Surrogate-model predictions

NbP(001) [I41md] on top of SrIn2O4(001) [Pnma] by surrogate r2SCAN+rVV10 (remark: this method failed a lab check: work of separation) -> work of separation per unit area 2.62 J m-2
Cs(100) [Im-3m] on top of Nb6C5(021) [C2/m] by surrogate r2SCAN+rVV10 -> work of separation per unit area 0.95 J m-2
CuAu3(100) [Pm-3m] on top of Ta3B2(100) [P4/mbm] by surrogate r2SCAN+rVV10 -> work of separation per unit area 3.86 J m-2
Ta3Al2C(110) [P4132] on top of Gd2Ti2O7(110) [Fd-3m] by surrogate r2SCAN+rVV10 (remark: this method failed a lab check: work of separation) -> work of separation per unit area 2.03 J m-2
TiAl3(112) [I4/mmm] on top of LaTaO4(001) [P21/c] by surrogate r2SCAN+rVV10 (remark: this method failed a lab check: work of separation) -> work of separation per unit area 0.87 J m-2
CaSe(100) [Fm-3m] on top of SrS2(112) [I4/mcm] by surrogate r2SCAN+rVV10 -> work of separation per unit area 0.53 J m-2
Fe2B(001) [I4/mcm] on top of Gd2Ti2O7(100) [Fd-3m] by surrogate r2SCAN+rVV10 (remark: this method failed a lab check: work of separation) -> work of separation per unit area 1.72 J m-2
Pnma CaSnO3(001) on Cmce BaB2Se6(001) by surrogate r2SCAN+rVV10 -> work of separation per unit area 0.46 J m-2
P41212 Ti5Si4(100) on P-6m2 ZrTe(11-20) by surrogate r2SCAN+rVV10 -> work of separation per unit area 2.38 J m-2
Zr5Al3C(10-10) [P63/mcm] on top of PaIr3(100) [Pm-3m] by surrogate r2SCAN+rVV10 -> work of separation per unit area 5.45 J m-2
Fm-3m SrCl2(111) on Fm-3m PbS(110) by surrogate r2SCAN+rVV10 -> work of separation per unit area 0.3 J m-2
BaO(100) [Fm-3m] on top of CaF2(111) [Fm-3m] by surrogate r2SCAN+rVV10 -> work of separation per unit area 0.31 J m-2
P6/mmm MgB2(0001) on Fm-3m Co2MnSi(111) by surrogate r2SCAN+rVV10 -> work of separation per unit area 4.87 J m-2
TaAs2(20-1) [C2/m] on top of KNdTe2(10-14) [R-3m] by surrogate r2SCAN+rVV10 (remark: this method failed a lab check: work of separation) -> work of separation per unit area 0.69 J m-2
NbGe2(0001) [P6222] on top of CoSi2(111) [Fm-3m] by surrogate r2SCAN+rVV10 -> work of separation per unit area 2.81 J m-2
Ru5Si3(010) [Pbam] on top of NaF(100) [Fm-3m] by surrogate r2SCAN+rVV10 (remark: this method failed a lab check: work of separation) -> work of separation per unit area 0.5 J m-2